Estimated by a model fitted to DFT

crystal	space group	system	theory	migration barrier [eV]
SeZn	-	Ru diffusing interstitially, q = 0	ML-predicted r2SCAN	0.84
tetragonal O₂Zr	-	Al diffusing interstitially, q = +1	ML-HSE06	1.7
AlN	-	Mn diffusing interstitially, q = +2	ML-predicted r2SCAN	2.08
wurtzite BeO	-	Ge diffusing interstitially, q = 0	estimated HSE06	1.06
AlAs	F-43m	vanadium migration by the interstitial mechanism, zinc-blende, charge +1	ML-estimated r2SCAN	1.2
WC-type NTa	-	P–vacancy pair moving on the Ta sublattice	surrogate r2SCAN	3.33
InP	-	Re diffusing interstitially, q = +2	ML-predicted HSE06	1.32
Si	-	Ga diffusing interstitially, q = -1	surrogate HSE06	0.94
orthorhombic F₃Y	-	W diffusing interstitially, q = 0	surrogate HSE06	1.3
MgO	Fm-3m	As migration by the interstitial mechanism, rock-salt, charge +1	ML-predicted r2SCAN	0.75
CdTe	-	Ti diffusing interstitially, q = +1	ML-predicted HSE06	1.08
diamond-cubic C	-	Sb diffusing interstitially, q = +1	ML-estimated HSE06	4.88
rutile O₂Ti	-	Ru diffusing interstitially, q = +3	ML-estimated r2SCAN	2.11
zinc-blende AsB	-	Lu diffusing interstitially, q = +1	ML-r2SCAN	2.19
θ-Al₂O₃	-	W–vacancy pair moving on the Al sublattice, q = 0	estimated HSE06	3.06
HfO2	P21/c	Pd migration by the interstitial mechanism, monoclinic, charge +3	ML-predicted HSE06	3.57
4H-CSi	-	Fe diffusing interstitially, q = +3	ML-predicted r2SCAN	2.81
bixbyite O₃Sc₂	-	Pd diffusing interstitially, q = +4	ML-predicted r2SCAN	2.18
bixbyite In₂O₃	-	P diffusing interstitially, q = +3	estimated r2SCAN	1.65
zinc-blende BN	-	Cl–vacancy pair moving on the N sublattice, q = +3	ML-r2SCAN	7.12
GaP	-	Cd diffusing interstitially, q = +2	ML-estimated r2SCAN	0.67
YOF	R-3m	I migration by the interstitial mechanism, rhombohedral, charge +1	ML-predicted r2SCAN	1.24
hcp Ti	-	C–vacancy pair moving on the Ti sublattice	ML-estimated r2SCAN	1.56
fluorite-type CoSi₂	-	La–vacancy pair moving on the Si sublattice	ML-estimated r2SCAN	2.64